Neural-network predictions for known or invented materials (not first-principles results).

Q: What does ML-r2SCAN give for Si2TeSe [R-3m]?
A: The formation energy from the elements is 0.15 eV/atom.

Task: estimate the ML-r2SCAN result for trigonal AlCdAsSe [P3m1, trigonal].
Answer: formation energy from the elements -0.68 eV/atom

Task: estimate the ML-r2SCAN result for monoclinic rubidium potassium copper fluoride (RbK2CuF8) [P2/m, monoclinic].
Answer: formation energy from the elements -2.17 eV/atom

Q: What does ML-r²SCAN+rVV10 give for Ni3AgAs3 [R-3m]?
A: The formation energy from the elements is -0.16 eV/atom.

Task: estimate the ML-r2SCAN result for tetragonal strontium platinum silicide (SrPt2Si) [P-4b2, tetragonal].
Answer: formation energy from the elements -0.97 eV/atom

Q: What does ML-r2SCAN give for monoclinic Ga2TlTi4LiSe12 [Cm, monoclinic]?
A: The formation energy from the elements is -1.10 eV/atom.

Q: What does ML-r2SCAN give for tetragonal ordered Mg2.5Zn0.5Cu2 [P4/mmm, tetragonal]?
A: The formation energy from the elements is -0.07 eV/atom.

Q: What does ML-r2SCAN give for cubic yttrium tantalum nitride (YTa3N6) [Ia-3, cubic]?
A: The formation energy from the elements is -1.38 eV/atom.